Estimates for ideal, clean interfaces

* NdZn (100) (Pm-3m) on Zr$_3$AlN (021) (Cmcm): ML-predicted r2SCAN+rVV10 work of separation (WoS) 2.84 J/m^2
* Pa-3 FeS2(100) on Fm-3m TbN(100): ML-predicted r2SCAN+rVV10 work of separation (WoS) 1.11 J/m^2
* ThIr$_5$ (10-10) (P6/mmm) on Pt$_2$Ge$_3$ (001) (Pnma): ML-predicted r2SCAN+rVV10 work of separation (WoS) 3.19 J/m^2
* Pt (111) (Fm-3m) on GaP (111)B (F-43m): ML-predicted r2SCAN+rVV10 (remark: this method failed a lab check: work of separation) work of separation (WoS) 3.1 J/m^2